trigonal ordered Ba0.5Ca0.5MgGe in #164 by ML-r2SCAN → transverse contraction ratio 0.20
monoclinic NaCaCoF6 in #15 by ML-r2SCAN+U → mean-field estimate of the ordering temperature 5 K
LaIr3Si in P4mm by ML-r2SCAN (remark: probably metallic, and in good metals electrons carry most of the heat) → κ_L,min 0.78 W m⁻¹ K⁻¹
LaRhZn2Ga in P4/mmm by ML-r2SCAN → imaginary dielectric function ε_2 (interband only) at 0.5 eV 15